Approximate values from a learned model.

Ba$_{0.5}$Pb$_{0.5}$SnO$_3$–lead hafnate heterointerface, (001) orientation, at the in-plane lattice constant of K$_{0.5}$Ag$_{0.5}$NbO$_3$ by an ML model of a dielectric-dependent hybrid + SOC (remark: this method failed a lab check) → ΔE$_c$ (PbHfO$_3$ relative to Ba$_{0.5}$Pb$_{0.5}$SnO$_3$) 0.61 eV
K$_{0.5}$Na$_{0.5}$TaO$_3$–Ba$_{0.5}$Sr$_{0.5}$TiO$_3$ heterointerface, (001) orientation, at the in-plane lattice constant of NaSbO$_3$ by an ML model of a dielectric-dependent hybrid + SOC (remark: this method failed a lab check) → ΔE$_c$ (Ba$_{0.5}$Sr$_{0.5}$TiO$_3$ relative to K$_{0.5}$Na$_{0.5}$TaO$_3$) -0.17 eV